Throughout this document, values are a machine-learned model's estimates of what the named functional would produce, not calculations or measurements. Some random noise has been added.

ML-predicted HSE06 puts the E_bind for neutral defects (positive = bound) for interstitial N next to interstitial Ni in diamond-cubic Ge (Fd-3m) at about 1.8 eV.
Going by ML-predicted HSE06, the association energy for neutral defects (positive = bound) for Sc on Si's site next to interstitial H in zinc-blende SiGe (F-43m, an ordered alloy) should be 1.9 eV.
This section concerns a Te substitutional next to a Hf substitutional in diamond-cubic Ge (Fd-3m), whose pair binding energy (neutral defects, positive = bound) in ML-predicted HSE06 is 1.4 eV.
ML-predicted HSE06 puts the binding energy for neutral pair from neutral constituents (> 0 is attractive) for a pair made of ruthenium at a substitutional site and arsenic at a substitutional site in Si at about 1.5 eV.
The ML-predicted HSE06 functional places the pair binding energy (isolated defects minus complex) for neutral pair from neutral constituents for the (Sb_{Si}–N_{Ge}) defect complex in zinc-blende SiGe (ordered alloy structure) at 1.9 eV.
The value we adopt for the ML-predicted HSE06 binding energy of the complex (neutral pair from neutral constituents, energy released on pairing) of the sulfur-gold pair (S_i–Au_i) in zinc-blende Si0.5Ge0.5 (ordered alloy phase) is 1.0 eV.
The trap binding energy (last interstitial only, all species neutral, positive if trapped) for the cobalt interstitial attached to a single Sb2V defect in α-germanium, according to ML-predicted HSE06, is 2.8 eV.
Turning to interstitial vanadium held at a vacancy whose nearest neighbours include three C in silicon, the ML-predicted HSE06 neutral-interstitial binding energy amounts to about 3.95 eV.
Our ML-predicted HSE06 estimate of the binding energy (positive if they attract) (between neutral defects) for a C_i-Mo_i pair in Ge is 2.0 eV.
Property: incremental interstitial binding energy; system: the Cl_i defect bound to the In3V cluster in Ge (germanium) (remark: all defects neutral); ML-predicted HSE06 value: 3.21 eV.
The Eb (isolated defects minus complex) for neutral pair from neutral constituents obtained with ML-predicted HSE06 for the Pd_{Si}–Nb_{i} center in zinc-blende Si0.5Ge0.5 (ordered alloy phase) is 1.8 eV.
For the Ga_Ge-Mn_i complex in diamond-cubic germanium, we find the ML-predicted HSE06 association energy for neutral pair from neutral constituents (positive means attraction) to be 1.0 eV.
